This document contains no calculations or measurements, only machine-learned estimates of what each named method would give. Some random noise has been added.

Method: ML-HSE06; property: defect-defect binding energy; structure: Ru on the Mo sublattice adjacent to an interstitial F atom in MoS2 (P63/mmc) (remark: all defects neutral); value: 0.7 eV.
In ML-HSE06, the binding energy (energy released when two neutral defects form a neutral pair) associated with a complex of Hf at an interstitial site and Te substituting for As at nearest-neighbour separation in AlAs is -0.1 eV.
Next is an extra Cu atom between lattice sites next to the Fe_i defect in ZnS, where ML-HSE06 puts the neutral binding energy (referenced to the two isolated neutral defects, positive if pairing is favoured) at 0.3 eV.
The value we adopt for the ML-HSE06 pairwise binding energy of the vanadium-on-W substitution and vanadium on the W sublattice in adjacent positions in the WSe2 (P63/mmc) lattice (remark: all defects neutral) is 0.4 eV.
In ML-HSE06, the association energy (energy released on pairing, with all species neutral) associated with a pair of adjacent defects in rock-salt MgO comprising the Mn interstitial and an extra O atom between lattice sites is 6.1 eV.
Modelling the nearest-neighbour pair of an interstitial Ti atom and Sb occupying one O site in θ-Al2O3 with ML-HSE06, one finds that the pair binding strength (energy by which the neutral pair lies below its separate neutral constituents) is 4.12 eV.
Estimated defect binding energy (pair and separate parts all uncharged, positive means bound) for the first-neighbour pair formed by the Br_N substitutional defect and the O-on-N substitution in β-Si3N4 (ML-HSE06): 1.2 eV.
The ML-HSE06 value of the pair binding strength (energy by which the neutral pair lies below its separate neutral constituents) for the Cr_i defect paired with one Pt atom in an interstitial position at nearest-neighbour distance in bixbyite In2O3 is 2.1 eV.
Result for a single Ag interstitial paired with the S-on-O substitution at nearest-neighbour distance in Sc2O3, ML-HSE06 level, pair binding energy (energy of the isolated neutral defects minus that of the neutral pair): 0.2 eV.
With exchange and correlation described by ML-HSE06, the binding energy (energy released when two neutral defects form a neutral pair) for the Be-on-Zr substitution and one B atom in place of a host Zr atom side by side in ZrO2 is -0.6 eV.
The binding energy obtained with ML-HSE06 for the nearest-neighbour configuration of a single Zn interstitial and the O_N substitutional defect in cubic BN (remark: all defects neutral) is 1.9 eV.
Evaluating the defect binding energy (pair and separate parts all uncharged, positive means bound) for the Sr-on-C substitution immediately neighbouring the Au_i defect in C with ML-HSE06 gives 2.6 eV.
Based on ML-HSE06, the neutral-pair binding energy for the nearest-neighbour configuration of interstitial N and one Cr atom in an interstitial position in θ-Al2O3 is estimated at about 6.2 eV.
